Surrogate-model predictions

{"formula": "monoclinic HfO2", "case": "Cr at an interstitial site next to a vacancy on the O sublattice", "xc": "ML-predicted HSE06", "remark": "shallow levels aren't counted", "ε(+4/+3) − E_V [eV]": 2.21}
{"formula": "HfZrO4", "sg": "Pc", "case": "Mg_Hf substitutional defect paired with In on the Zr sublattice at nearest-neighbour distance, an ordered alloy", "xc": "surrogate HSE06", "remark": "shallow levels aren't counted", "0/-1 ionization level above the VBM [eV]": 1.01}
{"formula": "CuAu-I ordered InGaAs2", "sg": "P-4m2", "case": "one F atom in an interstitial position and the Lu_In substitutional defect on neighbouring sites, an ordered alloy", "xc": "ML-estimated HSE06", "remark": "shallow levels aren't counted", "transition level above valence band (+1/-1) [eV]": 0.12}
{"formula": "α-Al2O3", "case": "complex of a vacancy left by a missing Al atom and O at an interstitial site at nearest-neighbour separation", "xc": "ML-HSE06", "remark": "shallow levels aren't counted", "energy of the +2/+1 transition above the valence band top [eV]": 0.71}
{"formula": "diamond", "case": "P on C's site next to interstitial Cl", "xc": "ML-estimated HSE06", "remark": "shallow levels aren't counted", "(+2/+1) level measured from the valence band maximum [eV]": 1.68}
{"formula": "diamond cubic Si", "sg": "Fd-3m", "case": "Ag on Si's site next to In on Si's site", "xc": "ML-predicted HSE06", "remark": "shallow levels aren't counted", "+1/0 level, VBM-referenced [eV]": 0.17}
{"formula": "wurtzite ZnO", "case": "1NN complex of Te at a site normally held by O with substitutional Na on the Zn site", "xc": "ML-predicted HSE06", "remark": "shallow levels aren't counted", "transition level above valence band (0/-1) [eV]": 1.32}
{"formula": "beta-SiC", "case": "Nb substituting for C directly beside a single Fe interstitial", "xc": "ML-HSE06", "remark": "shallow levels aren't counted", "transition level above valence band (+3/+2) [eV]": 0.2}
{"formula": "zinc-blende GaAs", "case": "nearest-neighbor pair of Mg on the Ga site and substitutional Ga on the As sublattice", "xc": "ML-predicted HSE06", "remark": "shallow levels aren't counted", "+1/0 ionization level above the VBM [eV]": 0.13}
{"formula": "quartz (SiO2)", "sg": "P3221", "case": "complex of a Ge_Si substitution and an extra, interstitial Be atom", "xc": "surrogate HSE06", "remark": "shallow levels aren't counted", "+2/+1 ionization level above the VBM [eV]": 3.9}
{"formula": "anatase TiO2", "sg": "I41/amd", "case": "Ca at a site normally held by Ti paired with a single F atom replacing O at nearest-neighbour distance", "xc": "surrogate HSE06", "remark": "shallow levels aren't counted", "transition level for +1/-1 relative to the VBM [eV]": 1.18}
{"formula": "wurtzite AlN", "case": "Fe_Al-W_Al complex", "xc": "ML-predicted HSE06", "remark": "shallow levels aren't counted", "thermodynamic +2/+1 level above the valence band [eV]": 2.28}